Machine-learning estimates, not calculations

Calculations on diffusion of interstitial Pd in cubic ZnS (No. 216) (zinc-blende, +1 charge state) with surrogate DFT-r2SCAN yield a migration barrier of 0.37 eV.

Calculations on diffusion of interstitial W in cubic Al₅Y₃O₁₂ (No. 230) (garnet, +6 charge state) with ML-DFT-r2SCAN yield a migration barrier of 1.99 eV.

Calculations on O migration by the interstitial mechanism in AlAs (F-43m) (zinc-blende, charge 0) with ML-predicted DFT-HSE06 yield a migration barrier of 2.27 eV.

With ML-predicted DFT-HSE06, we obtain for diffusion of interstitial Be in cubic CaF₂ (No. 225) (fluorite-type, +2 charge state) a migration barrier of 0.94 eV.

Calculations on F migration by the vacancy mechanism in SiC (F-43m) (3C, on C's site, paired with a vacancy of C, charge -1) with estimated DFT-HSE06 yield a migration barrier of 4.24 eV.

Calculations on Cr migration by the interstitial mechanism in HfO2 (P21/c) (monoclinic, charge +2) with surrogate DFT-HSE06 yield a migration barrier of 2.92 eV.

With ML-predicted DFT-r2SCAN, we obtain for diffusion of interstitial S in orthorhombic YF₃ (No. 62) (orthorhombic, neutral) a migration barrier of 0.55 eV.